Machine-learning estimates, not calculations

When a Zr-on-Al substitution next to a C-on-O substitution in theta-aluminum(III) oxide (#12) is calculated with ML-estimated HSE06 (remark: shallow levels aren't counted), the transition level below conduction band (+3/+2) is 4.86 eV.